Estimates from a network trained on simulations for real and hypothetical materials:

a-SrSiScON (29.1 at.% Sr, 11.7 at.% Si, 6.1 at.% Sc, 36.1 at.% O and 17 at.% N) | ML-HSE (remark: a learned potential made the glass) | predicted band gap including tail states 3.0 eV
ZnTe/CdS0.625Te0.375 on In0.5Al0.5As(001) | ML-HSE06 with spin–orbit coupling (remark: this method failed a lab check) | VBO (ZnTe − CdS₀.₆₂₅Te₀.₃₇₅) 0.5 eV
AsNYb₃ (Pnma, no. 62), (100) facet | ML-r²SCAN | surface energy γ 1.1 J m-2
Sr3ZnCoO6 (P-1) | ML-r²SCAN | modulus of rigidity (G) 58 GPa
CaI₆MgPb (P312, no. 149) | ML-r²SCAN+rVV10 | hole effective mass 1.2 m₀
CoScO2(OH)2 (Pm) | ML-r²SCAN+rVV10 | ΔEf -2.0 eV per atom
AuZn/diamond(110) | ML-r²SCAN | specific interface energy γi 4.3 J m-2
barium magnesium tungstate (Ba₂MgWO₆) (I4/m, no. 87), (100) facet | ML-r²SCAN+rVV10 | IP 5.7 eV
AuBiHfTe₄ (P3̄m1, no. 164), (011̄3) facet | ML-r²SCAN+rVV10 | surface energy γ 0.4 J m-2
O₄PtZn (P2₁/c, no. 14) | ML-HSE | predicted band-gap energy 0.5 eV
NiAl(110) deposited on CaTiO₃(001) (orthorhombic perovskite type) | ML-r²SCAN+rVV10 (remark: this method failed a lab check) | separation work 1.2 J m-2
P₅Sc₄Ti (P6₃/mmc, no. 194), (101̄0) facet | ML-r²SCAN | work function Φ 4.3 eV
calcium orthosilicate (Ca₂SiO₄) (P2₁/m, no. 11), (102̄) facet, from the bulk band edges | ML-HSE | IP 5.7 eV
In₄PSeTe₂ (F4̄3m, no. 216) | ML-r²SCAN | plasma frequency 3.9 eV
Ba3P6O6N8 (P-3), (0001) surface | ML-r²SCAN | IP 3.8 eV
silver monochloride (AgCl) (P6₃/mmc, no. 194) | ML-r²SCAN | total (electronic + ionic) dielectric constant 8